Cd4 Cl4 S4 Si1 (space group F-43m), missing chlorine atom (V<sub>Cl</sub>) by ML-r²SCAN+rVV10 with HSE06 band edges (remark: further charges may be stable) → trap level E<sub>t</sub> − E<sub>v</sub> (+/0) 2.60 eV
Co1 P2 Pt6 Y1 (space group P4/nmm) by ML-DFT-r2SCAN → bulk modulus K 202 GPa
MgCr2S4 (space group Imma), Mg migration by the interstitial mechanism, charge: 2, path: the easiest by ML-HSE06 on a learned potential's paths → barrier height for migration 0.49 eV
Cl5 In4 Tl1 (space group I4/m) by ML-r²SCAN+rVV10 → hole effective mass m<sub>h</sub>* 0.39 m₀
Al(100) contact to single-layer BiOCl by ML-r²SCAN+rVV10 → unrelaxed W<sub>sep</sub> 0.23 J m⁻²
(001)-oriented Ag1 Cd2 Ga1 O4 surface (space group I-42m), from the bulk band edges by ML-DFT-r2SCAN → IP 5.16 eV
MgCN<sub>2</sub>(01-12)/Te<sub>2</sub>O<sub>5</sub>(100) by ML-r²SCAN+rVV10 with HSE06 band edges → valence-band offset (film minus the substrate) 1.86 eV
Ag2Ga2Se3S (space group C2), Sn on Ga's site by an ML model of the study of a defect (r²SCAN, against HSE06's band edges) (remark: further charges may be stable) → defect formation energy for a midgap Fermi level, minimized over the allowed atomic chemical potentials 0.46 eV
(Sn,Al)O<sub>x</sub>-inserted amorphous SiO<sub>2</sub>/HfO<sub>2</sub> (inserted cations: 75% Sn, 25% Al) by ML-DFT-r2SCAN (remark: a learned potential made the glass; this method failed a lab check; the HfO2 is largely crystalline) → threshold-voltage change (ΔV<sub>TH</sub>) 0.023 V
amorphous Si<sub>0.49</sub>Mg<sub>0.46</sub>B<sub>0.05</sub>O<sub>1.515</sub> by ML-r²SCAN+rVV10 (remark: a learned potential made the glass) → volumetric mass density 2.69 g/cm3
Ba5 K2 Si3 Te12 (space group Pbcn) by ML-DFT-HSE06 → estimated E<sub>g</sub> 1.94 eV
amorphous Ge<sub>0.41</sub>La<sub>0.27</sub>Sc<sub>0.27</sub>Ti<sub>0.05</sub>O<sub>x</sub>N<sub>y</sub> (N/(N+O) = 0.14) by ML-DFT-r2SCAN (remark: a learned potential made the glass) → formation energy -2.74 eV atom⁻¹
Ca2SbN3 (space group C2/m) by ML-r²SCAN, quasi-harmonic to first order → α<sub>V</sub>/3 at 300 K (r2SCAN) 10.4 ppm/°C
Ge1 Mg2 (space group Fm-3m), nickel interstitial defect (Ni<sub>i</sub>) by an ML model of the study of a defect (r²SCAN, against HSE06's band edges) (remark: further charges may be stable) → defect formation energy for a midgap Fermi level, minimized over the allowed atomic chemical potentials 1.57 eV
TaC(100) contact to single-layer WSe<sub>2</sub> by ML-r²SCAN+rVV10 → unrelaxed W<sub>sep</sub> 0.60 J m⁻²
Ta3La on amorphous SiO2 by ML-DFT-r2SCAN (remark: a learned potential made the glass; this method failed a lab check) → effective work function 3.20 eV
Ba(110)/Ti-terminated PbTiO<sub>3</sub>(100) (tetragonal perovskite structure) stack by ML-r²SCAN+rVV10 (remark: this method failed a lab check) → ideal work of separation 1.92 J m⁻²
BeAu on AlP(001) by ML-r²SCAN with HSE06 band edges (remark: this method failed a lab check) → n-type SBH 0.86 eV
Au(001)/PdCoO<sub>2</sub>(01−12) (delafossite structure) stack by ML-r²SCAN+rVV10 (remark: this method failed a lab check) → ideal work of separation 1.55 J m⁻²
Lu1 Na1 Po2 (space group R3) by ML-DFT-HSE06 → estimated E<sub>g</sub> 1.70 eV
Si0.96875Ge0.03125/Ge on Ge0.9Sn0.1(001) by ML-HSE06+SOC (remark: this method failed a lab check) → conduction-band offset (second layer minus the first layer) 0.68 eV
Cr(110)/GeO<sub>2</sub>(0001) (quartz structure) stack by ML-r²SCAN+rVV10 (remark: this method failed a lab check) → ideal work of separation 1.75 J m⁻²
Os(0001) on SrO(001) (rock salt structure) by ML-r²SCAN+rVV10 (remark: this method failed a lab check) → ideal work of separation 0.96 J m⁻²
Ho1 Nb4 Se8 (space group Pmm2) by ML-r²SCAN, from the Fermi surface → average plasma frequency ω<sub>p</sub> 1.57 eV